Neural-network predictions

Calculations on triclinic Na<sub>2</sub>La<sub>9</sub>Al<sub>3</sub>In<sub>2</sub>Se<sub>22</sub> (space group P1) with ML-r2SCAN yield a Tr(κ<sub>L</sub>)/3 of the isotopically pure material at room temperature (BTE, r2SCAN functional) of 0.68 W/m·K.
With ML-r2SCAN, we obtain for triclinic AgOF (space group P-1) a m<sub>h</sub>* of 1.82 m₀.
Calculations on the hexagonal CeCsGe (10-12) surface (space group P6<sub>3</sub>/mmc) with ML-r2SCAN yield a surface formation energy of 0.42 J/m^2.
With ML-r2SCAN and HSE06, we obtain for Y3Tl3Br6N2Cl6 (space group P-1) a static dielectric constant κ of 10.2.